Learned estimates of DFT results for materials that may not exist (not calculations).

We ran ML-r2SCAN+rVV10 on a-GeTeSeS (atomic ratio Ge:Te:Se:S = 24:8:55:13) (remark: a learned potential made the glass) and found that its gravimetric density is 4.02 g cm⁻³.
We ran ML-HSE06 + SOC on AlₓGa₁₋ₓP (x = 0.75)/In₀.₃₇₅Al₀.₅Ga₀.₁₂₅As, coherently strained to (001)-oriented GaAs₀.₀₆₂₅P₀.₉₃₇₅ (remark: this method failed a lab check) and found that its CBO (In₀.₃₇₅Al₀.₅Ga₀.₁₂₅As relative to Al₀.₇₅Ga₀.₂₅P) is 0.10 eV.
We ran ML-HSE06 on the (01-12) surface of La2O3 [P-3m1] (from the bulk band edges) and found that its ionization potential (IP) is 5.44 eV.
We ran ML-r2SCAN on the (118) surface of Ni2Ti2As2OF2 [I4/mmm] and found that its specific surface energy is 0.63 J/m2.
We ran ML-r2SCAN on the neutral Va_{Ga} defect in Al1 Ga2 Y2 [P4/mbm, #127] (Ga-rich) and found that its formation enthalpy is 1.75 eV.
We ran an ML model of a learned potential on amorphous Si76Al24 oxynitride with 38% N and found that its specific mass is 2.70 g cm⁻³.
We ran ML-r2SCAN on an amorphous SiO₂/HfO₂ stack with an oxide layer whose cations are 50% terbium and 50% zirconium (remark: a learned potential made the glass; this method failed a lab check; the HfO2 is largely crystalline) and found that its ΔVt is -0.247 V.
When Cs2OsO2Br4 [I4/mmm] is calculated with ML-r2SCAN+rVV10, the CBM effective mass is 2.50 m0.
When the (101) face of C1 Cd3 O5 [P4/nmm, #129] (from the bulk band edges) is calculated with ML-r2SCAN, the ionization potential (IP) is 6.17 eV.
When a-GeSeS (atomic ratio Ge:Se:S = 39:54:7) is calculated with ML-HSE06 (remark: a learned potential made the glass), the estimated band gap excluding tail states is 2.11 eV.
When the (110) face of Fe1 In1 Ni2 [Fm3̄m, #225] is calculated with ML-r2SCAN, the specific surface energy is 1.44 J/m2.
We ran ML-r2SCAN on the (112̄0) face of SrSnO₃ (strontium tin oxide) [R3c, #161] and found that its ionization potential (IP) is 6.48 eV.
We ran ML-HSE06 on ordered K₄Sn₀.₅Ge₀.₅S₄ [R3̄m, #166] and found that its estimated band gap is 2.74 eV.
When the (01-12) surface of Sc2TiSnO6 [R-3] is calculated with ML-r2SCAN, the ionization potential (IP) is 5.07 eV.
We ran ML-r2SCAN+U on Ca3Ti2In2WS7O6 [P-1] and found that its incompressibility is 66 GPa.
We ran ML-HSE06 + SOC on Al₀.₁₂₅Ga₀.₈₇₅As₀.₅₆₂₅Sb₀.₄₃₇₅/InₓAl₁₋ₓP (x = 0.75), coherently strained to (001)-oriented AlAs₀.₄₃₇₅P₀.₅₆₂₅ (remark: this method failed a lab check) and found that its CBO (In₀.₇₅Al₀.₂₅P relative to Al₀.₁₂₅Ga₀.₈₇₅As₀.₅₆₂₅Sb₀.₄₃₇₅) is -0.04 eV.
When K2 Li2 Te4 Th1 [C2/m, #12] is calculated with ML-HSE06, the high-frequency dielectric constant ε∞ is 5.40.
We ran ML-r2SCAN+rVV10 on Au4 Cu2 Pt3 [R3̄m, #166] and found that its E_f is -0.04 eV atom⁻¹.
We ran ML-r2SCAN, from the Fermi surface on In1 Mo2 O1 [P6₃/mmc, #194] and found that its direction-averaged plasma frequency is 4.36 eV.
We ran ML-r2SCAN+rVV10 with HSE06 band edges on Co₂FeAl(111) on top of Ba₂ZnSb₂(110) (remark: this method failed a lab check) and found that its n-type Schottky barrier height is 0.13 eV.
We ran ML-HSE06 on RbMnCl3 [Immm] and found that its high-frequency dielectric constant ε∞ is 2.88.
We ran ML-r2SCAN+rVV10 on TiAl(101) on RuO₂(100) (remark: this method failed a lab check) and found that its ideal work of separation is 5.39 J/m2.
When the Al_{Hf} defect in Hf3 O8 Si1 [I4̄2m, #121] is calculated with ML-r2SCAN with HSE06 band edges (remark: further charges may be stable), the E(0/-1) - E_VBM is 0.96 eV.
When the SnSe₂ monolayer/PtTe₂ interface is calculated with ML-r2SCAN+rVV10, the unrelaxed interfacial cleavage energy is 0.31 J/m2.